Estimates, from a fitted model

Table. ML-estimated refractive index.
P6PbTe10: 4.84
B2O6SrZr: 1.79
monoclinic InK3O8P2 (space group C2/m): 1.60
F6K3Mn: 1.42
Hf0.9Lu0.1O1.9: 2.12
LaS6Sr2Ta: 2.73
CrF6Na2: 1.48
Br4N2O8Pd: 2.00
tetragonal AlAuF6 (space group P4_12_12): 1.55
Br6NaV: 2.58
Mn3N2O6: 1.84
CrGe2: 5.25
Cl3H4HgO: 1.69
hexagonal Al2O18Si6Zn3 (space group P6/mcc): 1.60
trigonal LiNaO4Te (space group P31c): 1.71
orthorhombic CdP (space group Pbca): 3.77
K2Cu2Cr3O12: 1.97
Sr0.48Ca0.52TiGeO5: 2.02
Ag2O12S3Sr2: 1.65
Mg3SiCdC3N8: 1.86
Cl5O4Rb7: 1.55
Sr0.175Ca0.273Mn0.0276Pb0.5244F2: 1.63
Bi6ClCsO13: 2.23
triclinic Sr2SO2Cl4·2H2O (space group P-1): 1.66
CaC2(BO4)2: 1.60
K2Mn2Mo3O12: 1.80
Ta0.7Nb0.3BO4: 2.21
Ba3Ge3Mn4O23Sb4: 1.89
Mg3GeO4F2 (space group Pnma): 1.61
O12Rb2S3Zn2: 1.57
Tl2MgS1.98Se0.02O14H12: 1.59
Mg3Se2O9: 1.63